Surrogate-model predictions

## zinc-blende BAs, Ag replacing a B atom next to Mg replacing a B atom
estimated HSE06 results
stabilization energy of the pair in Ag_B(+1) + Mg_B(-1) + h⁺ → Ag_B–Mg_B(+1): 0.67 eV

## bixbyite In2O3, extra, interstitial sodium atom beside hafnium replacing an indium atom
surrogate HSE06 results
binding energy (positive if they attract) (Fermi level at the conduction band's bottom): -0.32 eV

## alpha-Ge, nearest-neighbour pair of the Fe interstitial and N at a site normally held by Ge
ML-predicted HSE06 results
fixed-charge binding energy (q = 0): 1.4 eV

## zinc-blende GaAs, Hf_Ga-Te_As pair
ML-HSE06 results
remark: shallow levels aren't counted
energy of the +2/0 transition below the conduction band bottom: 0.14 eV

## Ru, substitutional Al on the Ru sublattice diffusing with a Ru vacancy, hcp
ML-predicted r2SCAN results
diffusion barrier: 2.12 eV

## tetragonal SrTiO3, In_Sr-Ni_Sr pair
surrogate HSE06 results
binding energy associated with In_Sr(+1) + Ni_Sr(-2) → In_Sr–Ni_Sr(-1): 0.16 eV

## MgO [Fm-3m], vacancy on the O site beside a Zr_Mg substitution
ML-HSE06 results
remark: shallow levels aren't counted
0/-1 transition level relative to the CBM (downward): 0.13 eV

## β-Si3N4 [P63/m], nearest-neighbor pair of an extra, interstitial Be atom and a vacancy on the N site
ML-predicted HSE06 results
binding energy (Fermi level at the conduction band's bottom): 2.17 eV

## monoclinic ZrO2 [P21/c], Hf_Zr-W_Zr complex
ML-predicted HSE06 results
remark: shallow levels aren't counted
ε(+1/0) − E_V: 3.51 eV

## wurtzite GaN, nearest-neighbor pair of a V_Ga vacancy and Mg in place of one Ga atom
ML-HSE06 results
energy lowering upon pairing, Mg_Ga(0) + v_Ga(+1) → Mg_Ga–v_Ga(+1): 1.01 eV

## Si2N2O [Cmc21], vacancy left by a missing O atom and substitutional Ta on the Si site on neighbouring sites
surrogate HSE06 results
energy released by the reaction Ta_Si(+1) + v_O(+2) → Ta_Si–v_O(+3): -0.85 eV

## 4H-SiC [P63mc], complex of B at a site normally held by Si and a single Fe interstitial at nearest-neighbour separation
surrogate HSE06 results
E_B (neutral): 3.26 eV

## fluorite CaF2, extra N atom between lattice sites with Na on the Ca sublattice as its nearest neighbour
surrogate HSE06 results
remark: shallow levels aren't counted
transition level above valence band (+1/0): 2.96 eV

## HfSiO4, W interstitial in charge state 0, zircon-type
surrogate r2SCAN results
rate-limiting migration barrier: 1.25 eV

## α-Al2O3 [R-3c], first-neighbour pair formed by substitutional Ga on the Al site and a single Na atom replacing Al
ML-predicted HSE06 results
binding energy of the -2 complex: 0.04 eV

## bulk 2H-WSe2, Se vacancy beside Ga at a Se site
ML-predicted HSE06 results
binding energy (Fermi level at the conduction band's bottom): 0.07 eV

## quartz-type GeO2, Ba_int with charge +2
estimated HSE06 results
hopping barrier for long-range diffusion: 0.44 eV

## sphalerite (ZnS), Ag replacing a Zn atom paired with Ga at a Zn site
estimated HSE06 results
binding energy when E_F lies at the valence band's top: 0.15 eV

## α-quartz SiO2, Ca_Si-N_O pair
ML-HSE06 results
remark: shallow levels aren't counted
position of the +1/0 level above the VBM: 2.38 eV

## diamond cubic Si [Fd-3m], Co atom at an interstitial site beside a V_Si vacancy
ML-HSE06 results
binding energy (positive if they attract) (v_Si(-2) + Co_i(+1) → v_Si–Co_i(-1)): 2.04 eV

## α-SnO, first-neighbour pair formed by Al at a site normally held by Sn and one Cd atom in place of a host Sn atom
estimated HSE06 results
binding energy, neutral complex from neutral partners: 0.16 eV

## wurtzite AlN [P63mc], Ba_Al-C_N complex
ML-estimated HSE06 results
binding energy associated with Ba_Al(0) + C_N(0) → Ba_Al–C_N(0): 1.48 eV

## HfZrO4 [Pc], one Ge atom in place of a host Zr atom directly beside the Re_Hf substitutional defect, an ordered alloy
ML-predicted HSE06 results
complex binding energy for total charge -2: 0.16 eV

## Rh [Fm-3m], F interstitial, fcc
ML-estimated r2SCAN results
rate-limiting migration barrier: 0.72 eV